To the reader: each result here is what a machine-learned model estimates the named functional would give, not a calculation or measurement. Some random noise has been added.

Surrogate HSE06 capture energy (drop in energy on adding one neutral interstitial to the neutral cluster) for a cluster of two Zn substituted next to a vacancy in Si (Fd-3m) with an interstitial Li atom attached: 1.6 eV.
The short answer is that the surrogate HSE06 defect-defect binding energy for interstitial B and a single Sc atom replacing Ge side by side in SiGe (remark: all defects neutral) is 4.3 eV.
The surrogate r2SCAN data give the work of separation after relaxation for Al3Sc(111)/4H-type SiC(11-20) with 4.7e14 atoms/cm² of B between film and substrate (remark: not checked against measurements) as 2.5 J/m2.
Our surrogate HSE06 estimate of the pair binding energy (neutral charge states, negative if unbound) for a pair of adjacent defects in silicon comprising Be on the Si sublattice and one Mn atom in an interstitial position is 1.7 eV.
Using surrogate r2SCAN+rVV10, we find that the film-substrate work of separation (including relaxation, with the impurity remaining on the surface where it is more stable) for Fe(110) on BaO-ended BaTiO3(001) (cubic perovskite structure) with a sheet density of 8.4e14 Cl atoms per cm² where the two meet (remark: this method failed a lab check: a work of adhesion's change between two substrates) is 0.5 J/m2.
The binding energy (cost of moving the two defects far apart, all species neutral) for a complex of Zr on the Ge sublattice and a single Co interstitial at nearest-neighbour separation in Ge (Fd-3m), according to surrogate HSE06, is about 1.88 eV.
For a system consisting of an interface holding C at an areal density of 13.0 nm^-2 between Pt(001) and NaTaO3(120) (orthorhombic perovskite structure) (remark: this method failed a lab check: a work of adhesion's change between two substrates), the surrogate r2SCAN+rVV10 interfacial work of separation (both surfaces relaxed, impurity retained by the one that binds it more strongly) is 0.8 J/m².
The surrogate r2SCAN number for the interfacial work of separation (both surfaces relaxed, impurity retained by the one that binds it more strongly) of Ta(110) on tetragonal zirconia-type HfO2(101) with 7.4 atoms of C per square nanometre where the two meet (remark: not checked against measurements) is 0.96 J/m2.
The surrogate r2SCAN result for the dopant segregation energy of Se occupying one Si site sitting between the Nb3Rh film and the Si(001) surface (remark: an idealized interface) is -2.2 eV.
Property: work of separation (relaxed, with the impurity staying on whichever surface gives the lower energy); system: Pb(111) bonded to V-ended V2AlC(0001) (211 MAX structure) with S impurities at 1.2e15 cm⁻² in between (remark: this method has passed no lab check, and failed one on pairs that react); surrogate r2SCAN+rVV10 value: 0.75 J/m².
Estimated best-site segregation energy for Be on a host lattice site where C49-TiSi2 meets Ge(001) (remark: an idealized interface) (surrogate r2SCAN): about -1.21 eV.
With the surrogate HSE06 functional, the binding energy for Na at an interstitial site adjacent to Nb at an interstitial site in zinc-blende GaP (remark: all defects neutral) works out to 0.5 eV.
If you need the trap binding energy (last interstitial only, all species neutral, positive if trapped) for a vacancy whose nearest neighbours include one Al in Si after capturing the Zr_i defect, surrogate HSE06 gives 2.75 eV.
